Surrogate-model predictions

With ML-estimated HSE06, we obtain for Al on Hf's site next to Be on Hf's site in monoclinic HfO2 a binding energy when E_F lies at the host's own trapped hole's level of 0.89 eV.